Within ML-r²SCAN+rVV10, from the Fermi surface, Pd3Bi2Te2 [C2/m, no. 12] is found to have a mean plasma energy ħω_p of 3.98 eV.